Values estimated by a neural network for known or invented materials

Within ML-DFT-r2SCAN, monoclinic TaSbO₅ (space group Cc, #9) is found to have a heat of formation of -2.24 eV atom⁻¹.

Within ML-DFT-HSE06, the (010) surface of Na5NbS5 (space group Immm) (from the bulk band edges) is found to have an IP of 5.18 eV.